At the ML-r²SCAN+U level, FeH2S2O8 (P2_1/c, No. 14) shows a separation between the lowest conduction band and the next one of the same spin of 0.01 eV.
According to ML-r2SCAN meta-GGA, Mg4CrAs2Pt6Au3 (Pm-3m, No. 221) has an absorptive part of the interband relative permittivity at 2 eV of 19.5.